# Neural-network predictions for materials that may not exist (not first-principles results)

Mn2Ta2O7 (C2/m), Mn migration by the vacancy mechanism, charge: 2, path: the easiest / ML-HSE06 on a learned potential's paths / E_mig 1.01 eV
Ba6O8Zr (Fm-3m), Ba vacancy diffusion, ion charge: 2, path: the easiest / ML-r²SCAN on a learned potential's paths / E_mig 1.04 eV
Au2OSe4Zr (Pm), Au(i) diffusion, ion charge: 2, path: the easiest / ML-HSE06 on a learned potential's paths / E_mig 0.54 eV
C14H17ClO3S (P-1), H(i) diffusion, ion charge: 2, path: the easiest / ML-r²SCAN on a learned potential's paths / E_mig 0.53 eV
HfSiO4 (I41/a), Hf migration by the vacancy mechanism, charge: 3, path: the easiest / ML-r²SCAN on a learned potential's paths / E_mig 3.93 eV
NiOsP6Si4 (C2/c), P vacancy diffusion, path: the easiest / ML-HSE06 on a learned potential's paths / E_mig 1.38 eV
bazirite (BaO9Si3Zr), Ba(i) diffusion, ion charge: 2, path: the easiest / ML-r²SCAN on a learned potential's paths / E_mig 2.93 eV
Al4Sb3As (P-43m), Al migration by the vacancy mechanism, charge: 3, path: the easiest / ML-r²SCAN+rVV10 on a learned potential's paths / E_mig 1.63 eV
TlGa(SeO4)2 (C2/m), Tl migration by the vacancy mechanism, charge: 2, path: the easiest / ML-r²SCAN on a learned potential's paths / E_mig 1.17 eV
MnS (F-43m), Mn migration by the vacancy mechanism, charge: 2, path: the easiest / ML-HSE06 on a learned potential's paths / E_mig 0.88 eV
O2RaZn (P3121), Ra vacancy diffusion, ion charge: 2, path: the easiest / ML-r²SCAN on a learned potential's paths / E_mig 1.61 eV
Sm3Mo3PbBr3O13 (R-3), O migration by the vacancy mechanism, charge: -2, path: the easiest / ML-r²SCAN on a learned potential's paths / E_mig 0.79 eV